crystal & space group & theory & predicted bandgap [eV] \\
\hline
Sr2Ca3Zn3Ga2Au3 & Cmce & ML-r2SCAN & 0.00 \\
IrPdTh$_{31}$Ti$_6$Y & Pm$\bar{3}$ & ML-r2SCAN & 0.00 \\
Ga$_4$I$_{12}$NbTl$_3$ & P$\bar{1}$ & ML-r2SCAN+rVV10 & 0.71 \\
Ba$_2$Li$_6$Mg & C2/m & ML-r2SCAN+rVV10 & 0.00 \\